Estimated by a model fitted to DFT

Task: estimate the estimated HSE06 hybrid DFT result for scandium at the aluminum position neighboring carbon at the aluminum position in α-aluminium oxide (space group R-3c) (remark: shallow levels aren't counted).
Answer: transition level (3-/4-) above E_v 6.72 eV